Surrogate-model predictions

| Crystal | Theory | Work of separation [J m-2] |
|---|---|---|
| trigonal Er$_{2}$O$_{2}$Se(0001) on cubic KBr(100) | surrogate r2SCAN+rVV10 | 0.28 |
| cubic Ge(111) on cubic GaAs(110) | surrogate r2SCAN+rVV10 | 1.28 |